Predictions of a model fitted to DFT for known or invented materials:

Task: estimate the ML-r²SCAN+rVV10 result for bilayer RuOCl2 (remark: this method failed a lab check).
Answer: separation work 0.270 J m-2

Q: What does ML-r²SCAN+rVV10 give for bilayer ZrTeSe (remark: this method failed a lab check)?
A: The separation work is 0.295 J m-2.

Q: What does ML-r²SCAN+rVV10 give for bilayer SrBi2S4 (remark: this method failed a lab check)?
A: The separation work is 0.305 J m-2.

Task: estimate the ML-r²SCAN+rVV10 result for bilayer TaAsS4 (remark: this method failed a lab check).
Answer: separation work 0.276 J m-2

Q: What does ML-r²SCAN+rVV10 give for bilayer IrS2 (remark: this method failed a lab check)?
A: The separation work is 0.558 J m-2.

Q: What does ML-r²SCAN+rVV10 give for bilayer ReC2N2S2 (remark: this method failed a lab check)?
A: The separation work is 0.241 J m-2.

Task: estimate the ML-r²SCAN+rVV10 result for bilayer ZnGa2Se4 (remark: this method failed a lab check).
Answer: separation work 0.302 J m-2

Q: What does ML-r²SCAN+rVV10 give for bilayer CoTcS4 (remark: this method failed a lab check)?
A: The separation work is 0.403 J m-2.